Machine-learning estimates, not calculations

| crystal | symmetry | system | method | remark | result |
|---|---|---|---|---|---|
| tetragonal germanium dioxide | - | O–Na complex (O(i)–Na(i)) | ML-predicted DFT-HSE06 | - | binding energy E_b (neutral pair from neutral constituents, positive = bound) 1.32 eV |
| alpha-quartz silica | - | Sr–C complex (SrSi–CSi) | ML-DFT-HSE06 | shallow levels aren't counted | ε(-/2-) − E_v 3.57 eV |
| h-boron nitride | P63/mmc | Li–La complex (Li(i)–La(B)) | ML-predicted DFT-HSE06 | - | binding energy E_b (La(B) (q = +1) + Li(i) (q = +1) ⇌ (La(B)–Li(i)) (q = +2), positive = bound) 0.35 eV |
| zinc-blende ZnSe | - | vacancy-assisted diffusion of substitutional As on Zn sites, q=+1 | surrogate DFT-r2SCAN | - | migration barrier 2.06 eV |
| bixbyite yttrium oxide | - | I–C complex (IO–CO) | estimated DFT-HSE06 | shallow levels aren't counted | ε(3+/+) − E_v 2.7 eV |
| 2H-tungsten disulfide | - | Y–Mo complex (YW–MoW) | ML-estimated DFT-HSE06 | - | binding energy E_b (neutral pair from neutral constituents, positive = bound) 0.01 eV |
| rutile tin dioxide | - | vacancy-assisted diffusion of substitutional C on O sites, q=-2 | ML-estimated DFT-r2SCAN | - | migration barrier 2.99 eV |
| zinc-blende Si0.5Ge0.5 | - | N–Ru complex (N(i)–Ru(Si)), chemically ordered alloy | surrogate DFT-HSE06 | - | binding energy E_b (p-type limit, E_F = E_v, positive = bound) 0.75 eV |
| zinc-blende indium phosphide | - | migration of the Au interstitial, q=+1 | ML-DFT-HSE06 | - | migration barrier 0.64 eV |
| 2H-MoS2 | P63/mmc | F on S's site next to Sc on Mo's site | ML-DFT-HSE06 | shallow levels aren't counted | ε(-/2-) − E_v 1.2 eV |
| monoclinic HfO2 | P21/c | Zr on Hf's site next to interstitial Na | ML-DFT-HSE06 | - | binding energy E_b (Zr(Hf) (q = 0) + Na(i) (q = 0) ⇌ (Zr(Hf)–Na(i)) (q = 0), positive = bound) 0.33 eV |
| diamond cubic Si | Fd-3m | Pt on Si's site next to interstitial Ni | ML-DFT-HSE06 | shallow levels aren't counted | ε(0/-) − E_v 0.82 eV |
| cubic diamond (carbon) | - | Ni–Mg complex (Ni(i)–Mg(C)) | ML-DFT-HSE06 | - | binding energy E_b (Mg(C) (q = -1) + Ni(i) (q = +1) ⇌ (Mg(C)–Ni(i)) (q = 0), positive = bound) 4.17 eV |
| zinc-blende aluminum arsenide | - | Co–Si complex (Co(i)–Si(Al)) | estimated DFT-HSE06 | shallow levels aren't counted | ε(2+/+) − E_v 1.49 eV |
| 3C-silicon carbide | - | vacancy-assisted diffusion of substitutional Zr on Si sites, q=-2 | ML-predicted DFT-r2SCAN | - | migration barrier 4 eV |
| wurtzite zinc oxide | - | C–Al complex (CO–AlZn) | ML-DFT-HSE06 | - | binding energy E_b (n-type limit, E_F = E_c, positive = bound) 0.72 eV |
| α-SnO | P4/nmm | As on Sn's site next to Y on Sn's site | ML-predicted DFT-HSE06 | - | binding energy E_b (n-type limit, E_F = E_c, positive = bound) 0.56 eV |
| antiferrodistortive strontium titanate | - | Si–N complex (SiTi–NO) | estimated DFT-HSE06 | - | binding energy E_b (Fermi level at the host's own trapped hole's level, positive = bound) 0.93 eV |
| wurtzite AlN | P63mc | interstitial Cr next to interstitial O | surrogate DFT-HSE06 | - | binding energy E_b (Cr(i) (q = 0) + O(i) (q = -2) ⇌ (Cr(i)–O(i)) (q = -2), positive = bound) 0.71 eV |
| wurtzite gallium nitride | - | H–Hf complex (H(i)–Hf(Ga)) | ML-estimated DFT-HSE06 | - | binding energy E_b (p-type limit, E_F = E_v, positive = bound) -0.27 eV |
| CuAu-I ordered In0.5Ga0.5As | - | Zn–Cu complex (ZnGa–CuIn), chemically ordered alloy | ML-predicted DFT-HSE06 | - | binding energy E_b (Cu(In) (q = 0) + Zn(Ga) (q = -1) + h⁺ ⇌ (Cu(In)–Zn(Ga)) (q = 0), positive = bound) 0.14 eV |
| zinc-blende GaAs | F-43m | C on As's site next to Hf on Ga's site | ML-predicted DFT-HSE06 | - | binding energy E_b (C(As) (q = -1) + Hf(Ga) (q = +1) ⇌ (C(As)–Hf(Ga)) (q = 0), positive = bound) 0.5 eV |
| hexagonal lanthanum oxide | P-3m1 | H–Mg complex (H(i)–Mg(La)) | ML-DFT-HSE06 | - | binding energy E_b (E_F = E_v + E_g/2, positive = bound) 0.65 eV |
| anatase TiO2 | I41/amd | Cu on Ti's site next to Li on Ti's site | surrogate DFT-HSE06 | - | binding energy E_b (Cu(Ti) (q = -1) + Li(Ti) (q = -1) ⇌ (Cu(Ti)–Li(Ti)) (q = -2), positive = bound) 0.71 eV |
| β-Ga2O3 | C2/m | Fe on Ga's site next to Ni on Ga's site | ML-DFT-HSE06 | - | binding energy E_b (n-type limit, E_F = E_c, positive = bound) -0.33 eV |
| cubic scandium oxide | Ia-3 | Na–Cl complex (Na(i)–Cl(O)) | ML-predicted DFT-HSE06 | shallow levels aren't counted | E_c − ε(2+/0) 0.73 eV |
| IGZO (InGaZnO4) | P2/m | Cd–Al complex (CdIn–AlZn), chemically ordered alloy | ML-DFT-HSE06 | shallow levels aren't counted | ε(+/0) − E_v 0.3 eV |
| cubic gallium antimonide | - | Ga–C complex (GaSb–CGa) | ML-DFT-HSE06 | - | binding energy E_b (C(Ga) (q = +1) + Ga(Sb) (q = -2) ⇌ (C(Ga)–Ga(Sb)) (q = -1), positive = bound) 1 eV |
| corundum (alumina) | - | Sc–Ge complex (ScAl–GeAl) | ML-DFT-HSE06 | - | binding energy E_b (Ge(Al) (q = -3) + Sc(Al) (q = 0) ⇌ (Ge(Al)–Sc(Al)) (q = -3), positive = bound) 0.9 eV |
| magnesium oxide (MgO) | Fm-3m | Te–Sr complex (TeO–SrMg) | estimated DFT-HSE06 | - | binding energy E_b (Sr(Mg) (q = 0) + Te(O) (q = +4) ⇌ (Sr(Mg)–Te(O)) (q = +4), positive = bound) 0.73 eV |
| rhombohedral lanthanum aluminate | - | migration of the S interstitial, q=0 | ML-DFT-r2SCAN | - | migration barrier 1.14 eV |
| monoclinic ZrO2 | P21/c | Ca on Zr's site next to interstitial Fe | ML-predicted DFT-HSE06 | - | binding energy E_b (Ca(Zr) (q = 0) + Fe(i) (q = +3) ⇌ (Ca(Zr)–Fe(i)) (q = +3), positive = bound) 0.46 eV |